Compound  Symmetry  Case  Theory  Remark  Result
hexagonal Zr  No. 194  isolated Mg impurity  ML-DFT-r2SCAN  -  impurity solution energy relative to its pure element 0.23 eV
Ta5B6 on InAlAs2(001)  -  -  ML-r²SCAN with HSE06 band edges  this method failed a lab check  n-type Schottky barrier height 0.64 eV
monoclinic V3OI4Au3  No. 8  -  ML-r²SCAN+U+rVV10  -  heat of formation -0.61 eV per atom
orthorhombic GaAlSiO4  No. 33  -  ML-DFT-r2SCAN  -  heat of formation -2.61 eV per atom
a-Si44Se31Ge25  -  -  ML-r²SCAN+rVV10  a learned potential made the glass  gravimetric density 3.82 g cm⁻³
interface between LaPb3 and ZnO (000-1)  -  -  ML-r²SCAN with HSE06 band edges  this method failed a lab check  n-type Schottky barrier height 0.26 eV
amorphous Si82La18 oxynitride with 18% N  -  -  an ML model of a learned potential  -  specific mass 3.22 g cm⁻³
hexagonal Cu2NbSn(10-13) surface  No. 194  -  ML-DFT-r2SCAN  -  surface energy per unit area 1.58 J m⁻²
C4H5EuN2O7Se  P21/c  -  ML-r²SCAN+rVV10  -  estimated energy band gap 0.40 eV
cubic AlSCl  No. 198  -  ML-r²SCAN+rVV10 and HSE06  -  static k value 4.98
cubic Y4ZnSe3  No. 221  -  ML-DFT-r2SCAN  -  incompressibility 74 GPa
tetragonal YHfGa4  No. 123  -  ML-DFT-r2SCAN  -  estimated energy band gap 0.00 eV